Crystal  Functional  Remark  Result
SrₓCa₁₋ₓTiO₃ (x = 0.5)/KTaₓNb₁₋ₓO₃ (x = 0.5) on NaTaO₃(001)  an ML model of a dielectric-dependent hybrid + SOC  this method failed a lab check  valence band offset ΔEv (positive if lower in KTa₀.₅Nb₀.₅O₃) 0.3 eV
NaTaₓSb₁₋ₓO₃ (x = 0.25)/SrTiO₃ on LaScO₃(001)  an ML model of a dielectric-dependent hybrid + SOC  this method failed a lab check  valence band offset ΔEv (positive if lower in SrTiO₃) -0.7 eV
Ba0.5Ca0.5Hf0.25Sn0.75O3/KTa0.75Sb0.25O3 on LaScO3(001)  an ML model of a dielectric-dependent hybrid + SOC  this method failed a lab check  valence band offset ΔEv (positive if lower in KTa₀.₇₅Sb₀.₂₅O₃) -0.3 eV
KTaₓNb₁₋ₓO₃ (x = 0.5)/Ca₀.₅Pb₀.₅Sn₀.₅Ti₀.₅O₃ on CaSnO₃(001)  an ML model of a dielectric-dependent hybrid + SOC  this method failed a lab check  valence band offset ΔEv (positive if lower in Ca₀.₅Pb₀.₅Sn₀.₅Ti₀.₅O₃) -1.1 eV
KₓNa₁₋ₓTaO₃ (x = 0.5)/KTaO₃ on BiLuO₃(001)  an ML model of a dielectric-dependent hybrid + SOC  this method failed a lab check  valence band offset ΔEv (positive if lower in KTaO₃) 0.0 eV
PbHfO₃/LaYO₃ on SrTiO₃(001)  an ML model of a dielectric-dependent hybrid + SOC  this method failed a lab check  valence band offset ΔEv (positive if lower in LaYO₃) 0.7 eV
YₓBi₁₋ₓLuO₃ (x = 0.5)/PbZrO₃ on BaSnO₃(001)  an ML model of a dielectric-dependent hybrid + SOC  this method failed a lab check  valence band offset ΔEv (positive if lower in PbZrO₃) 0.2 eV
β-Al₁.₂₅In₀.₂₅Ga₀.₅O₃/β-(AlₓGa₁₋ₓ)₂O₃ (x = 0.125) on β-Al₀.₇₅In₀.₂₅GaO₃(001)  an ML model of a dielectric-dependent hybrid + SOC  this method failed a lab check  valence band offset ΔEv (positive if lower in β-Al₀.₂₅Ga₁.₇₅O₃) -0.2 eV
BiScO₃/PbSnO₃ on KNbO₃(001)  an ML model of a dielectric-dependent hybrid + SOC  this method failed a lab check  valence band offset ΔEv (positive if lower in PbSnO₃) 0.3 eV
β-Al₁.₂₅In₀.₅Ga₀.₂₅O₃/β-Al₀.₂₅In₀.₅Ga₁.₂₅O₃ on β-Al₀.₂₅In₀.₅Ga₁.₂₅O₃(2̄01)  an ML model of a dielectric-dependent hybrid + SOC  this method failed a lab check  valence band offset ΔEv (positive if lower in β-Al₀.₂₅In₀.₅Ga₁.₂₅O₃) -0.3 eV
NaNbO3/PbTiO3 on K0.5Ag0.5SbO3(001)  an ML model of a dielectric-dependent hybrid + SOC  this method failed a lab check  valence band offset ΔEv (positive if lower in PbTiO₃) -1.1 eV
β-AlGaO3/β-Al1.5In0.25Ga0.25O3 on β-Al0.25Ga1.75O3(010)  an ML model of a dielectric-dependent hybrid + SOC  this method failed a lab check  valence band offset ΔEv (positive if lower in β-Al₁.₅In₀.₂₅Ga₀.₂₅O₃) 0.2 eV
Sr0.5Pb0.5SnO3/Y0.5Bi0.5Sc0.25In0.75O3 on BaSnO3(001)  an ML model of a dielectric-dependent hybrid + SOC  this method failed a lab check  valence band offset ΔEv (positive if lower in Y₀.₅Bi₀.₅Sc₀.₂₅In₀.₇₅O₃) -0.4 eV
BiIn0.75Lu0.25O3/AgTaO3 on KNb0.5Sb0.5O3(001)  an ML model of a dielectric-dependent hybrid + SOC  this method failed a lab check  valence band offset ΔEv (positive if lower in AgTaO₃) 0.3 eV
BaSnO₃/KₓNa₁₋ₓNbO₃ (x = 0.5) on AgNbO₃(001)  an ML model of a dielectric-dependent hybrid + SOC  this method failed a lab check  valence band offset ΔEv (positive if lower in K₀.₅Na₀.₅NbO₃) -0.5 eV
KNbO₃/SrHfO₃ on Ba₀.₅Pb₀.₅TiO₃(001)  an ML model of a dielectric-dependent hybrid + SOC  this method failed a lab check  valence band offset ΔEv (positive if lower in SrHfO₃) 0.4 eV
BiInₓLu₁₋ₓO₃ (x = 0.75)/KTaO₃ on AgSbO₃(001)  an ML model of a dielectric-dependent hybrid + SOC  this method failed a lab check  valence band offset ΔEv (positive if lower in KTaO₃) 1.1 eV
β-AlₓIn₁₋ₓGaO₃ (x = 0.75)/β-(AlₓGa₁₋ₓ)₂O₃ (x = 0.375) on β-Al₀.₅In₀.₅GaO₃(010)  an ML model of a dielectric-dependent hybrid + SOC  this method failed a lab check  valence band offset ΔEv (positive if lower in β-Al₀.₇₅Ga₁.₂₅O₃) 0.0 eV
AgTaO₃/AgTaO₃ on SrTiO₃(001)  an ML model of a dielectric-dependent hybrid + SOC  this method failed a lab check  valence band offset ΔEv (positive if lower in the second layer) 0.0 eV
Ca₀.₅Pb₀.₅Zr₀.₅Hf₀.₅O₃/LaGaₓY₁₋ₓO₃ (x = 0.25) on SrTiO₃(001)  an ML model of a dielectric-dependent hybrid + SOC  this method failed a lab check  valence band offset ΔEv (positive if lower in LaGa₀.₂₅Y₀.₇₅O₃) 1.1 eV
La₀.₅Bi₀.₅Sc₀.₂₅Lu₀.₇₅O₃/KNbO₃ on YSc₀.₂₅In₀.₇₅O₃(001)  an ML model of a dielectric-dependent hybrid + SOC  this method failed a lab check  valence band offset ΔEv (positive if lower in KNbO₃) 0.8 eV
β-(AlₓGa₁₋ₓ)₂O₃ (x = 0.125)/β-Al₀.₂₅In₀.₅Ga₁.₂₅O₃ on β-Al₀.₇₅In₀.₂₅GaO₃(001)  an ML model of a dielectric-dependent hybrid + SOC  this method failed a lab check  valence band offset ΔEv (positive if lower in β-Al₀.₂₅In₀.₅Ga₁.₂₅O₃) -0.2 eV
KTaO₃/CaₓPb₁₋ₓSnO₃ (x = 0.5) on KNbO₃(001)  an ML model of a dielectric-dependent hybrid + SOC  this method failed a lab check  valence band offset ΔEv (positive if lower in Ca₀.₅Pb₀.₅SnO₃) -0.8 eV
PbZrₓSn₁₋ₓO₃ (x = 0.25)/CaHfO₃ on YInO₃(001)  an ML model of a dielectric-dependent hybrid + SOC  this method failed a lab check  valence band offset ΔEv (positive if lower in CaHfO₃) 0.8 eV
Y0.5Bi0.5Sc0.5In0.5O3/LaAlO3 on SrTiO3(001)  an ML model of a dielectric-dependent hybrid + SOC  this method failed a lab check  valence band offset ΔEv (positive if lower in LaAlO₃) 1.0 eV
β-Ga₂O₃/β-(AlₓGa₁₋ₓ)₂O₃ (x = 0.625) on β-Ga₂O₃(2̄01)  an ML model of a dielectric-dependent hybrid + SOC  this method failed a lab check  valence band offset ΔEv (positive if lower in β-Al₁.₂₅Ga₀.₇₅O₃) 0.3 eV
β-AlGaO₃/β-(AlₓGa₁₋ₓ)₂O₃ (x = 0.375) on β-Al₀.₂₅Ga₁.₇₅O₃(2̄01)  an ML model of a dielectric-dependent hybrid + SOC  this method failed a lab check  valence band offset ΔEv (positive if lower in β-Al₀.₇₅Ga₁.₂₅O₃) -0.1 eV
NaTaO₃/KTaO₃ on Ba₀.₅Pb₀.₅Hf₀.₂₅Sn₀.₇₅O₃(001)  an ML model of a dielectric-dependent hybrid + SOC  this method failed a lab check  valence band offset ΔEv (positive if lower in KTaO₃) 0.0 eV
BiScO₃/KTaₓNb₁₋ₓO₃ (x = 0.5) on LSAT(001)  an ML model of a dielectric-dependent hybrid + SOC  this method failed a lab check  valence band offset ΔEv (positive if lower in KTa₀.₅Nb₀.₅O₃) 1.1 eV
KTa0.5Nb0.5O3/SrSn0.5Ti0.5O3 on SrSnO3(001)  an ML model of a dielectric-dependent hybrid + SOC  this method failed a lab check  valence band offset ΔEv (positive if lower in SrSn₀.₅Ti₀.₅O₃) 0.3 eV
PbTiO₃/PbZrₓGe₁₋ₓO₃ (x = 0.25) on NaTaO₃(001)  an ML model of a dielectric-dependent hybrid + SOC  this method failed a lab check  valence band offset ΔEv (positive if lower in PbZr₀.₂₅Ge₀.₇₅O₃) 0.4 eV
AgSbO₃/BaₓCa₁₋ₓGeO₃ (x = 0.5) on SrTiO₃(001)  an ML model of a dielectric-dependent hybrid + SOC  this method failed a lab check  valence band offset ΔEv (positive if lower in Ba₀.₅Ca₀.₅GeO₃) 0.5 eV